Machine-learning estimates, not calculations

{"formula": "WSe2", "sg": "P63/mmc", "case": "migration of interstitial Ca, bulk 2H, charge +2", "xc": "estimated r2SCAN", "long-range migration barrier [eV]": 1.45}
{"formula": "zinc-blende CdTe", "case": "Te-site C with an adjacent Te vacancy with charge 0", "xc": "surrogate HSE06", "kinetic barrier to long-range diffusion [eV]": 1.71}
{"formula": "ferroelectric orthorhombic HfO2", "case": "substitutional Re on the Hf site in the first coordination shell of interstitial Cu", "xc": "estimated HSE06", "binding energy for E_F pinned at the conduction band's bottom [eV]": -0.04}
{"formula": "wurtzite GaN", "case": "Li_Ga-V_Ga pair", "xc": "ML-predicted HSE06", "remark": "shallow levels aren't counted", "transition level above valence band (-3/-4) [eV]": 2.61}